Surrogate-model predictions

Within ML-estimated HSE06, substitutional Li on the Hf sublattice beside a B atom occupying a Hf site in monoclinic HfO2 (remark: shallow levels aren't counted) is found to have a thermodynamic charge transition level (0/-1) from the valence band of 1.16 eV.